# ML estimates for possibly hypothetical materials (not first-principles results)

Compound	Space group	System	Theory	Median mean free path Λ of thermal energy carriers [nm]
SnHgCuInS4	I-4	300 K	ML-r2SCAN meta-GGA	8.5
AgSc5S8	F-43m	at 300 K	ML-r2SCAN+rVV10	51
HgBS2	I-42d	300 K	ML-r2SCAN meta-GGA	9.1
Ga4HgSb4Te	R3m	300 K	ML-r2SCAN meta-GGA	18.5
YCuO3 (yttrium copper oxide)	Pnma	300 K	ML-r2SCAN meta-GGA	39
Rb2Zn5As4 (rubidium zinc arsenide)	Cmcm	300 K	ML-r2SCAN meta-GGA	25.6
Rb14Cu12O13 (rubidium copper oxide)	C2/m	300 K	ML-r2SCAN+U	9.3
Y2MnO5 (yttrium manganese oxide)	C2/c	300 K	ML-r2SCAN+U	35.5
YSeO3Cl	P21/c	300 K	ML-r2SCAN meta-GGA	17.7
BiSb3O6	P21	300 K	ML-r2SCAN+rVV10	10.3
Sr2GeTe2Se2	Pc	300 K	ML-r2SCAN+rVV10	4.9
CdCaO2 (cadmium calcium oxide)	P4/mmm	300 K	ML-r2SCAN meta-GGA	79